Values estimated by a neural network for known or invented materials.

Crystal & Functional & Remark & Mean bond length ⟨d⟩ [Å] \\
\hline
Hf–Mg–Zr–Si–O–N glass (24.39 at.% Hf, 7.39 at.% Mg, 4.43 at.% Zr, 0.74 at.% Si, 56.11 at.% O and 6.94 at.% N) & ML-r²SCAN+rVV10 & a learned potential made the glass & 2.095 \\
amorphous As17Se78Te5 & ML-r²SCAN+rVV10 & a learned potential made the glass & 2.415 \\
Sc–Si–O–N glass (21.4 at.% Sc, 18.2 at.% Si, 44.1 at.% O and 16.3 at.% N) & ML-r²SCAN+rVV10 & a learned potential made the glass & 1.961 \\
C:H glass (79 at.% C and 21 at.% H, ρ = 1.587 g/cm³) & ML-r²SCAN+rVV10 & a learned potential made the glass & 1.451 \\
non-crystalline Fe4La & ML-r2SCAN meta-GGA & a learned potential made the glass & 2.849 \\
Ta–Ba–La–Ge–O glass (16.4 at.% Ta, 7.8 at.% Ba, 5.1 at.% La, 4.8 at.% Ge and 65.9 at.% O) & ML-r²SCAN+rVV10 & a learned potential made the glass & 2.298 \\
non-crystalline ZrBaTa (atomic ratio Zr:Ba:Ta = 44:35:21) & ML-r2SCAN meta-GGA & a learned potential made the glass & 3.417 \\
TiSiAs glass (atomic ratio Ti:Si:As = 53:36:11) & ML-r²SCAN+rVV10 & a learned potential made the glass & 2.735 \\
Ga–Ti–Hf–O glass (26 at.% Ga, 7.9 at.% Ti, 3.8 at.% Hf and 62.3 at.% O) & ML-r²SCAN+rVV10 & a learned potential made the glass & 1.931 \\
amorphous Al58Si22Nb20 oxide & ML-r²SCAN+rVV10 & a learned potential made the glass & 1.808 \\
ZrNiBC glass (atomic ratio Zr:Ni:B:C = 34:8:32:26, ρ = 2.683 g/cm³) & ML-r²SCAN+rVV10 & a learned potential made the glass & 2.089 \\
amorphous Zn65H23N12 at 2.446 g/cm³ & ML-r²SCAN+rVV10 & a learned potential made the glass & 2.167 \\
Te–In–Si–O glass (13.1 at.% Te, 11.6 at.% In, 10.6 at.% Si and 64.7 at.% O) & ML-r²SCAN+rVV10 & a learned potential made the glass & 1.951 \\
Ti–Ca–W–B–O glass (17.3 at.% Ti, 6.9 at.% Ca, 5.5 at.% W, 4.8 at.% B and 65.4 at.% O) & ML-r²SCAN+rVV10 & a learned potential made the glass & 1.993 \\
N:H glass (66 at.% N and 34 at.% H, ρ = 1.737 g/cm³) & ML-r²SCAN+rVV10 & a learned potential made the glass & 1.624 \\
non-crystalline NiFeB (atomic ratio Ni:Fe:B = 42:27:31) & ML-r2SCAN meta-GGA & a learned potential made the glass & 2.355 \\
non-crystalline NiFeHf (atomic ratio Ni:Fe:Hf = 53:36:11) & ML-r2SCAN meta-GGA & a learned potential made the glass & 2.592 \\
amorphous Hf69La21Al10 oxynitride with 36% N & ML-r²SCAN+rVV10 & a learned potential made the glass & 2.201 \\
amorphous Te68As18Zn14 oxide & ML-r²SCAN+rVV10 & a learned potential made the glass & 1.937 \\
B–Ti–Al–Hf–O glass (12.8 at.% B, 10.6 at.% Ti, 7.3 at.% Al, 5.9 at.% Hf and 63.3 at.% O) & ML-r²SCAN+rVV10 & a learned potential made the glass & 1.820 \\
amorphous Sb17Ge18P22Hf43 & ML-r²SCAN+rVV10 & a learned potential made the glass & 2.786 \\
B–Si–Al–O–N glass (17.3 at.% B, 16.9 at.% Si, 5.1 at.% Al, 47.4 at.% O and 13.4 at.% N) & ML-r²SCAN+rVV10 & a learned potential made the glass & 1.573 \\
TaGeAsB glass (atomic ratio Ta:Ge:As:B = 18:41:11:30) & ML-r²SCAN+rVV10 & a learned potential made the glass & 2.427 \\
GaSbTe glass (atomic ratio Ga:Sb:Te = 22:28:50) & ML-r²SCAN+rVV10 & a learned potential made the glass & 2.767 \\